Estimates for ideal, clean interfaces

Crystal; Functional; Remark; Ideal work of separation [J m⁻²]
P6_3/mmc BaNiO3(10-10) covered by P4_2/mnm MoO2(101); estimated r2SCAN+rVV10; this method failed a lab check: work of separation; 1.3
Cmcm CaAg(001) covered by C2/m NbAs2(001); estimated r2SCAN+rVV10; -; 2.4
Pnma TiB(001) covered by Pm-3m AuZn(100); estimated r2SCAN+rVV10; -; 3.7
C2/m Y2Si2O7(110) covered by Pnma CaZrO3(100); estimated r2SCAN+rVV10; -; 1.4
Fd-3m ZnRh2O4(110) on F-43m TiPtSn(110); estimated r2SCAN+rVV10; -; 4
P-3m1 MgAl2C2(0001) covered by I4_1/amd YSi2(001); estimated r2SCAN+rVV10; this method failed a lab check: work of separation; 1.5
Pnma NiGe(001) covered by I4/mcm Ta5Si3(110); estimated r2SCAN+rVV10; -; 3.8
Ni(111) on an Y2Si2O7(111) substrate; estimated r2SCAN+rVV10; this method failed a lab check: a work of adhesion's change between two substrates; 1
C2/c Al2Ge2O7(100) covered by I-42d CuBSe2(110); estimated r2SCAN+rVV10; -; 0.5
P6_3mc AlN(10-10) covered by P6_3/mmc Pm(0001); estimated r2SCAN+rVV10; this method failed a lab check: work of separation; 2.3
Ru(0001) on TiO2-ended BaTiO3(001) (cubic perovskite structure); estimated r2SCAN+rVV10; this method failed a lab check: a work of adhesion's change between two substrates; 2.2
P6/mmm LaGa2(10-12) on P42/mnm TiO2(100); estimated r2SCAN+rVV10; this method failed a lab check: work of separation; 1.4
Pmmn Ag3Sn(001) covered by I4/m Zr5Te4(110); estimated r2SCAN+rVV10; -; 1.1
P-4m2 InGaSb2(100) [zincblende (110)] covered by Fm-3m Rb2S(110); estimated r2SCAN+rVV10; -; 0.5
Fm-3m NaCl(100) covered by P2_1/m HfTe3(001); estimated r2SCAN+rVV10; this method failed a lab check: work of separation; 0.3
P6/mmm ZrB2(0001) covered by R-3m Pt3Te4(0001); estimated r2SCAN+rVV10; -; 2.5
P-42_1m BaSe3(100) covered by F-43m GaSb(111)B; estimated r2SCAN+rVV10; -; 1.2
Sn(100) on a ZnF2(110) substrate; estimated r2SCAN+rVV10; this method failed a lab check: a work of adhesion's change between two substrates; 0.4
Pm-3m YMg(110) covered by Fd-3m LuIr2(111); estimated r2SCAN+rVV10; -; 4
P6/mmm ZrB2(11-20) covered by Cmcm SrSn(001); estimated r2SCAN+rVV10; -; 1.8
I-42m Cu2CdGeSe4(001) covered by Fm-3m CaSe(100); estimated r2SCAN+rVV10; -; 0.6
P-31m CdAs2O6(10-10) covered by Fm-3m MgS(100); estimated r2SCAN+rVV10; -; 0.8
Fm-3m PbTe(100) covered by Fm-3m RbCl(100); estimated r2SCAN+rVV10; -; 0.4
I4/m Zr5Te4(100) on Pm-3m ScPd3(110); estimated r2SCAN+rVV10; -; 2